These calculated values have been blurred a little, so none is exact.

For Al on Ga's site next to a vacancy of O in InGaZnO4 (P2/m, an ordered alloy), we find the approximate r2SCAN complex binding energy (isolated defects minus complex) for Al_Ga^0 + v_O^0 -> (Al_Ga-v_O)^0 to be -0.2 eV.
The complex binding energy (isolated defects minus complex) for Fermi level at the conduction band minimum that approximate HSE06 assigns to the Y-H pair (Y_Ca–H_i) in CaF2 (calcium fluoride) (Fm-3m) (remark: the host may rearrange around Y_Ca–H_i(-2); the host may rearrange around Y_Ca(-1)) is about -0.24 eV.
[approximate r2SCAN] The complex binding energy (isolated defects minus complex) for Al_B^0 + N_B^0 -> (Al_B-N_B)^0 for the Al-N pair (AlB–NB) in hexagonal boron nitride is 0.1 eV.
Property: complex binding energy (isolated defects minus complex) for Si_In^+ + v_In^2+ -> (Si_In-v_In)^3+; system: the Si-vacancy pair (SiIn–VIn) in bixbyite indium oxide (Ia-3) (remark: the host may rearrange around Si_In–v_In(+3); v_In(+2) can rearrange into a lower defect; the host may rearrange around v_In(+2)); approximate HSE06 value: about 0.61 eV.
For the Ga-Ga pair (GaSn–GaSn) in alpha-tin monoxide, the approximate HSE06 complex binding energy (isolated defects minus complex) for Fermi level at the conduction band minimum is -0.35 eV.
Approximate r2SCAN predicts the complex binding energy (isolated defects minus complex) for La_Hf^- + F_i^- -> (La_Hf-F_i)^2- for the La-F pair (La_Hf–F_i) in monoclinic hafnium oxide (P21/c) (remark: F_i can rearrange into a lower defect) to be about 0.80 eV.
What does approximate HSE06 give for the complex binding energy (isolated defects minus complex) for C_Al^3- + Ca_Al^- + 2 e⁻ -> (C_Al-Ca_Al)^6- of C on Al's site next to Ca on Al's site in α-Al2O3 (R-3c) (remark: C_Al–Ca_Al(-6) can rearrange into a lower defect; C_Al–Ca_Al(-6) has rearranged away from the named sites; the host may rearrange around C_Al–Ca_Al(-6); C_Al–Ca_Al(-6) may not be converged; the host may rearrange around C_Al(-3))? 0.92 eV.
The complex binding energy (isolated defects minus complex) for Ca_Y^- + N_O^3+ -> (Ca_Y-N_O)^2+ that approximate HSE06 assigns to the Ca-N pair (CaY–NO) in cubic yttrium oxide (Ia-3) is about 2.0 eV.
